compound, space group, system, functional, remark, result
Zr₂Si(001) (I4/mcm)/Nb₄N₅(001) (I4/m) stack, -, -, ML-r2SCAN+rVV10, this method failed a lab check, separation work 3.46 J m⁻²
"a-SiO₂/(La,Sr)Ox/a-HfO₂ (La:Sr = 50:50 in the interlayer)", -, -, ML-r2SCAN meta-GGA, a learned potential made the glass; this method failed a lab check; the HfO2 is largely crystalline, Vth shift -0.957 V
SbMoBrO₂F₄, P-1, -, ML-r2SCAN meta-GGA, -, bulk modulus K 13.9 GPa
crystalline W₃SnTc₄/a-ZrO₂ gate stack, -, -, ML-r2SCAN meta-GGA, a learned potential made the glass, unrelaxed work of adhesion 2.08 J m⁻²
Li₂MgSiTe₄, Pc, "(111) facet, from the bulk band edges", ML-HSE06 hybrid DFT, -, valence band maximum below the vacuum level 6.02 eV
Ca2PdPt2, Immm, -, ML-r2SCAN meta-GGA, -, bare plasma frequency ωpl 3.74 eV
MoS2, P63/mmc, N on S's site, ML-r2SCAN+rVV10 with HSE06 band edges, further charges may be stable, (0/−) thermodynamic transition level above the valence band edge 0.17 eV
RbPt₂S₃, R-3m, C dopant on a S site, ML-HSE06 hybrid DFT, further charges may be stable, (0/−) thermodynamic transition level above the valence band edge 1.79 eV
Lu₃O₃(OH)Se, R-3m, -, ML-r2SCAN+rVV10, -, average electron effective mass 0.81 m0
a-Si₁₅.₈La₁₅.₄Ti₄.₇O₆₄.₁, -, -, ML-r2SCAN meta-GGA, a learned potential made the glass, formation energy per atom (ΔEf) -3.34 eV atom⁻¹
Rb4Y3Np3Tl2Se12, R3m, -, ML-r2SCAN meta-GGA, -, average linear thermal expansivity at T = 300 K 15.0 ppm/K
MgHfS₃, Pnma, "(100) facet, from the bulk band edges", ML-HSE06 hybrid DFT, -, valence band maximum below the vacuum level 6.92 eV
YCr₃Si, Pbcm, (100) facet, ML-r2SCAN meta-GGA, -, WF 3.71 eV
"tantalum-cobalt-germanium-boron metallic glass (63 at.% Ta, 14 at.% Co, 5 at.% Ge and 18 at.% B)", -, -, ML-r2SCAN meta-GGA, a learned potential made the glass, formation energy per atom (E_form) -0.12 eV atom⁻¹
La₃Ni₈Rh, R-3m, -, ML-r2SCAN meta-GGA, -, bulk modulus K 127 GPa
4H-SiC(000-1)–Hf₃Si₂ interface, -, -, ML-r2SCAN meta-GGA, -, specific interfacial energy 1.85 J m⁻²